{"compound": "Sb(0001) on a TiO2(110) (rutile structure) substrate", "method": "ML-r2SCAN+rVV10 with HSE06 band edges", "electron barrier [eV]": 0.61}
{"compound": "Pd(001) on a K-terminated KMgF3(001) (cubic perovskite structure) substrate", "method": "ML-r2SCAN+rVV10 with HSE06 band edges", "electron barrier [eV]": 5.69}
{"compound": "Ir(001) on a CaF2(110) (fluorite structure) substrate", "method": "ML-r2SCAN+rVV10 with HSE06 band edges", "electron barrier [eV]": 4.88}
{"compound": "Ni(111) on a LaOBr(001) (matlockite structure) substrate", "method": "ML-r2SCAN+rVV10 with HSE06 band edges", "electron barrier [eV]": 1.44}
{"compound": "Na(110) on a ZrO2(210) (polar orthorhombic hafnia structure) substrate", "method": "ML-r2SCAN+rVV10 with HSE06 band edges", "electron barrier [eV]": 0.85}
{"compound": "Be(0001) on a SrF2(110) (fluorite structure) substrate", "method": "ML-r2SCAN+rVV10 with HSE06 band edges", "electron barrier [eV]": 4.16}
{"compound": "Ag(111) on a SrF2(111) (fluorite structure) substrate", "method": "ML-r2SCAN+rVV10 with HSE06 band edges", "electron barrier [eV]": 3.66}
{"compound": "Cu3Au(111) on MgF2(100) (rutile structure)", "method": "ML-r2SCAN+rVV10 with HSE06 band edges", "electron barrier [eV]": 2.90}
{"compound": "TiN(001) on Nb2O5(100) (B-type pentoxide structure)", "method": "ML-r2SCAN+rVV10 with HSE06 band edges", "electron barrier [eV]": 0.38}
{"compound": "Ta(110) on a PbWO4(001) (scheelite structure) substrate", "method": "ML-r2SCAN+rVV10 with HSE06 band edges", "electron barrier [eV]": 1.30}
{"compound": "Pb(001) on a Ta2O5(111) (B-type pentoxide structure) substrate", "method": "ML-r2SCAN+rVV10 with HSE06 band edges", "electron barrier [eV]": 0.87}
{"compound": "Ni(001) on a SiC(11−20) (4H structure) substrate", "method": "ML-r2SCAN+rVV10 with HSE06 band edges", "electron barrier [eV]": 1.63}
{"compound": "Cu3Au(111) on a ZnAl2O4(001) (spinel structure) substrate", "method": "ML-r2SCAN+rVV10 with HSE06 band edges", "electron barrier [eV]": 2.74}
{"compound": "Re(0001) on a SrO(001) (rock salt structure) substrate", "method": "ML-r2SCAN+rVV10 with HSE06 band edges", "electron barrier [eV]": 2.03}
{"compound": "Rh(001) on a ScN(001) (rock salt structure) substrate", "method": "ML-r2SCAN+rVV10 with HSE06 band edges", "electron barrier [eV]": 0.12}
{"compound": "Bi(0001) on an YOF(0001) (rhombohedral oxyfluoride structure) substrate", "method": "ML-r2SCAN+rVV10 with HSE06 band edges", "electron barrier [eV]": 3.09}
{"compound": "W(110) on a LaAlO3(11−20) (rhombohedral perovskite structure) substrate", "method": "ML-r2SCAN+rVV10 with HSE06 band edges", "electron barrier [eV]": 1.37}
{"compound": "Pb(111) on LaScO3(010) (orthorhombic perovskite structure)", "method": "ML-r2SCAN+rVV10 with HSE06 band edges", "electron barrier [eV]": 2.66}
{"compound": "Cu3Au(111) on YPO4(100) (zircon structure)", "method": "ML-r2SCAN+rVV10 with HSE06 band edges", "electron barrier [eV]": 3.78}
{"compound": "Pt3Sn(111) on a TiO2(110) (brookite structure) substrate", "method": "ML-r2SCAN+rVV10 with HSE06 band edges", "electron barrier [eV]": 0.61}
{"compound": "Au(111) on a ScN(001) (rock salt structure) substrate", "method": "ML-r2SCAN+rVV10 with HSE06 band edges", "electron barrier [eV]": 0.18}
{"compound": "Ti(0001) on an YVO4(110) (zircon structure) substrate", "method": "ML-r2SCAN+rVV10 with HSE06 band edges", "electron barrier [eV]": 0.37}
{"compound": "Mo(110) on a La2SiO5(−101) (X1 oxyorthosilicate structure) substrate", "method": "ML-r2SCAN+rVV10 with HSE06 band edges", "electron barrier [eV]": 2.23}
{"compound": "Nb(110) on a GeO2(110) (rutile structure) substrate", "method": "ML-r2SCAN+rVV10 with HSE06 band edges", "electron barrier [eV]": 0.49}